Surrogate-model predictions

3C-SiC, complex of Ag at a C site and Ge at a C site
functional: estimated HSE06
neutral complex dissociation energy: 0.36 eV

monoclinic HfO2, Cu_i-Li_i pair
functional: ML-estimated HSE06
binding energy (positive if they attract) (Cu_i(+2) + Li_i(+1) → Cu_i–Li_i(+3)): -0.28 eV

wurtzite GaN, H_i defect and substitutional Br on the N site on neighbouring sites
functional: ML-HSE06
binding energy with pair and constituents neutral: 1.85 eV

diamond-cubic Ge (Fd-3m), P_Ge-Zn_Ge complex
functional: ML-HSE06
binding energy (Fermi level at the valence band's top): 0.9 eV